Rough figures, taken from calculations and perturbed at random.

What does approximate HSE06+SOC give for the conduction band offset of In$_{0.25}$Ga$_{0.75}$As$_{0.25}$Sb$_{0.75}$ with respect to In$_{0.3125}$Ga$_{0.6875}$Sb of the In$_{x}$Ga$_{1-x}$Sb (x = 0.3125)/In$_{0.25}$Ga$_{0.75}$As$_{0.25}$Sb$_{0.75}$ heterojunction (substrate: InAs(110))? -0.34 eV.
The approximate dielectric-dependent hybrid+SOC value of the conduction band offset of SrSnO$_{3}$ with respect to BiScO$_{3}$ for BiScO3/SrSnO3 on BiScO3(001) (remark: this method failed a lab check: barrier for electrons) is about -0.48 eV.
The table lists the approximate dielectric-dependent hybrid+SOC conduction band offset of β-Al$_{1.25}$In$_{0.5}$Ga$_{0.25}$O$_{3}$ with respect to β-Al$_{0.5}$In$_{0.5}$GaO$_{3}$ for the β-Al$_{x}$In$_{1-x}$GaO$_{3}$ (x = 0.5)/β-Al$_{1.25}$In$_{0.5}$Ga$_{0.25}$O$_{3}$ heterojunction (substrate: β-Al$_{0.5}$In$_{0.5}$GaO$_{3}$(001)) as 0.6 eV.
Approximate HSE06+SOC predicts the conduction band offset of In$_{0.1875}$Al$_{0.8125}$As$_{0.375}$P$_{0.3125}$Sb$_{0.3125}$ with respect to Al$_{0.125}$Ga$_{0.875}$P$_{0.375}$Sb$_{0.625}$ for the Al$_{0.125}$Ga$_{0.875}$P$_{0.375}$Sb$_{0.625}$/In$_{0.1875}$Al$_{0.8125}$As$_{0.375}$P$_{0.3125}$Sb$_{0.3125}$ heterojunction (substrate: GaAs$_{0.5625}$Sb$_{0.4375}$(001)) to be about -0.14 eV.
For the conduction band offset of In$_{0.3125}$Al$_{0.0625}$Ga$_{0.625}$P with respect to In$_{0.4375}$Al$_{0.5}$Ga$_{0.0625}$P for the In$_{0.4375}$Al$_{0.5}$Ga$_{0.0625}$P/In$_{0.3125}$Al$_{0.0625}$Ga$_{0.625}$P heterojunction (substrate: GaAs(001)), the approximate HSE06+SOC value is about 0.03 eV.
Using approximate dielectric-dependent hybrid+SOC, we find that the conduction band offset of β-Al$_{1.25}$Ga$_{0.75}$O$_{3}$ with respect to β-Al$_{0.75}$In$_{0.25}$GaO$_{3}$ for the β-Al$_{x}$In$_{1-x}$GaO$_{3}$ (x = 0.75)/β-(Al$_{x}$Ga$_{1-x}$)$_{2}$O$_{3}$ (x = 0.625) heterojunction (substrate: β-Al$_{0.75}$In$_{0.25}$GaO$_{3}$(010)) is 0.86 eV.
